Machine-learning estimates, not calculations

Crystal & Method & Remark & Result \\
\hline
Fd-3m Ge(110) on Fm-3m NaBr(110) & estimated r2SCAN+rVV10 & - & work per unit area to separate the interface into two free surfaces 0.5 J m⁻² \\
SnO(001) on top of LiTaO₃(11-20) & estimated r2SCAN+rVV10 & - & work per unit area to separate the interface into two free surfaces 0.5 J m⁻² \\
Im-3m Mo(100) on Pm-3m NbRh3(110) & estimated r2SCAN+rVV10 & - & work per unit area to separate the interface into two free surfaces 5.2 J m⁻² \\
MoGe₂(100) on top of BaPd(010) & estimated r2SCAN+rVV10 & - & work per unit area to separate the interface into two free surfaces 1.6 J m⁻² \\
Ti(0001) bonded to Al-terminated 211 MAX-structured Ta₂AlC(0001) & estimated r2SCAN+rVV10 & this method has passed no lab check, and failed one on pairs that react & reversible work per unit area to separate the interface into two free surfaces 3.9 J m⁻² \\
TbZn(111) on top of NiSi(001) & estimated r2SCAN+rVV10 & - & work per unit area to separate the interface into two free surfaces 3.2 J m⁻² \\
Nb₃Si₂(110) on top of Ir₃Si(101) & estimated r2SCAN+rVV10 & - & work per unit area to separate the interface into two free surfaces 5.2 J m⁻² \\
VTc(110) on top of Ta₂N(10-10) & estimated r2SCAN+rVV10 & - & work per unit area to separate the interface into two free surfaces 4.5 J m⁻² \\
Ni₂B(211) on top of K₂PtS₂(001) & estimated r2SCAN+rVV10 & this method failed a lab check: work of separation & work per unit area to separate the interface into two free surfaces 0.7 J m⁻² \\
SrMg(110) on top of LuRh₂(110) & estimated r2SCAN+rVV10 & - & work per unit area to separate the interface into two free surfaces 2.7 J m⁻² \\
Ca(111) on top of MoP₂(010) & estimated r2SCAN+rVV10 & - & work per unit area to separate the interface into two free surfaces 2.3 J m⁻² \\
TmTl(100) on top of ZnSnF₆(11-20) & estimated r2SCAN+rVV10 & this method failed a lab check: work of separation & work per unit area to separate the interface into two free surfaces 4.4 J m⁻² \\
Pt(001) bonded to anti-CdI2-structured Ta₂C(01−11) & estimated r2SCAN+rVV10 & this method has passed no lab check, and failed one on pairs that react & reversible work per unit area to separate the interface into two free surfaces 5.1 J m⁻² \\
La₂BiO₂(101) on top of Nb(100) & estimated r2SCAN+rVV10 & - & work per unit area to separate the interface into two free surfaces 2.3 J m⁻² \\
Zn(0001) on top of ZrB₂(0001) & estimated r2SCAN+rVV10 & - & work per unit area to separate the interface into two free surfaces 3.2 J m⁻² \\
PtS₂(0001) on top of BAs(111)B & estimated r2SCAN+rVV10 & - & work per unit area to separate the interface into two free surfaces 0.9 J m⁻² \\
Au(111) on top of Pd₂B(101) & estimated r2SCAN+rVV10 & - & work per unit area to separate the interface into two free surfaces 2.6 J m⁻² \\
Ga(010) bonded to orthorhombic perovskite-structured LaScO₃(100) & estimated r2SCAN+rVV10 & this method failed a lab check: a work of adhesion's change between two substrates & reversible work per unit area to separate the interface into two free surfaces 1.2 J m⁻² \\
La₃TaO₇(001) on top of Cu₂GeSe₃(010) & estimated r2SCAN+rVV10 & - & work per unit area to separate the interface into two free surfaces 1 J m⁻² \\
PrH₂(111) on top of Ag₂GeS₃(100) & estimated r2SCAN+rVV10 & this method failed a lab check: work of separation & work per unit area to separate the interface into two free surfaces 1.3 J m⁻² \\
HoHg(100) on top of LaRu₂(100) & estimated r2SCAN+rVV10 & - & work per unit area to separate the interface into two free surfaces 3.4 J m⁻² \\
Nb(110) on top of Pt₂Si(112) & estimated r2SCAN+rVV10 & - & work per unit area to separate the interface into two free surfaces 4.2 J m⁻² \\
Mn₃Ga(001) on top of KF(100) & estimated r2SCAN+rVV10 & this method failed a lab check: work of separation & work per unit area to separate the interface into two free surfaces 0.5 J m⁻² \\
NiGe(001) on top of Mo₂N(001) & estimated r2SCAN+rVV10 & - & work per unit area to separate the interface into two free surfaces 2.9 J m⁻² \\
CuInS₂(101) on top of WS₂(0001) & estimated r2SCAN+rVV10 & - & work per unit area to separate the interface into two free surfaces 0.3 J m⁻² \\
R-3m RbNdSe2(10-14) on F-43m HfPdSn(110) & estimated r2SCAN+rVV10 & - & work per unit area to separate the interface into two free surfaces 1.1 J m⁻² \\
Al(111) bonded to CrB-structured NbB(111) & estimated r2SCAN+rVV10 & this method has passed no lab check, and failed one on pairs that react & reversible work per unit area to separate the interface into two free surfaces 3.3 J m⁻² \\
P4/mmm CuAu(001) on Pnma IrSi(011) & estimated r2SCAN+rVV10 & - & work per unit area to separate the interface into two free surfaces 3.3 J m⁻² \\
ScAl₃(110) on top of FeAs₂(010) & estimated r2SCAN+rVV10 & this method failed a lab check: work of separation & work per unit area to separate the interface into two free surfaces 2 J m⁻² \\
CoGe(110) on top of RuSb₂(010) & estimated r2SCAN+rVV10 & this method failed a lab check: work of separation & work per unit area to separate the interface into two free surfaces 2.5 J m⁻² \\
ZnSe(110) on top of GaP(100) & estimated r2SCAN+rVV10 & - & work per unit area to separate the interface into two free surfaces 0.6 J m⁻² \\
Sr(111) bonded to rock salt-structured ZrN(001) & estimated r2SCAN+rVV10 & this method has passed no lab check, and failed one on pairs that react & reversible work per unit area to separate the interface into two free surfaces 1 J m⁻² \\